Estimates for ideal, clean interfaces

Formula	Method	Remark	Work of interfacial separation [J m-2]
P63/mmc NiAs(10-11) on R-3m MgCN2(01-12)	ML-predicted r²SCAN+rVV10	this method failed a lab check: work of separation	0.75